{"compound": "amorphous Ge10Sb20Se70", "method": "ML-r²SCAN+rVV10", "remark": "a learned potential made the glass", "ρ [g/cm³]": 4.7}
{"compound": "melt-quenched amorphous Fe16Al7Te39Se38", "method": "ML-r²SCAN+rVV10", "remark": "a learned potential made the glass", "ρ [g/cm³]": 5.0}
{"compound": "melt-quenched amorphous B10S61Se29", "method": "ML-r²SCAN+rVV10", "remark": "a learned potential made the glass", "ρ [g/cm³]": 2.7}
{"compound": "amorphous Sn57Bi28W15 oxide", "method": "ML-r²SCAN+rVV10", "remark": "a learned potential made the glass", "ρ [g/cm³]": 7.1}